Surrogate-model predictions

Within ML-estimated r2SCAN+rVV10, a film of W (110) on Mg-terminated MgB2 (0001) (remark: this method has passed no lab check, and failed one on pairs that react) is found to have a work of interfacial separation per unit area of 3.17 J/m^2.
a Ta2N (10-10)/Mg (10-10) stack was studied in ML-estimated r2SCAN+rVV10, where its interface separation energy equals 2.71 J/m^2.
a TiSi (210)/Pb3O4 (100) stack was studied in ML-estimated r2SCAN+rVV10 (remark: this method failed a lab check: work of separation), where its interface separation energy equals 2.69 J/m^2.
Within ML-estimated r2SCAN+rVV10, a ScPd3 (111)/Pd3Sn (111) stack is found to have an interface separation energy of 3.53 J/m^2.
Within ML-estimated r2SCAN+rVV10, an InAs (110)/K2Se3 (100) stack is found to have an interface separation energy of 0.63 J/m^2.
a hexagonal NbN (10-10)/PdGe (111) stack was studied in ML-estimated r2SCAN+rVV10, where its interface separation energy equals 1.45 J/m^2.
Within ML-estimated r2SCAN+rVV10, a Cu2SnTe3 (010)/Y2BiO2 (103) stack is found to have an interface separation energy of 0.82 J/m^2.
Within ML-estimated r2SCAN+rVV10, a MgO2H2 (0001)/LiBr (100) stack is found to have an interface separation energy of 0.26 J/m^2.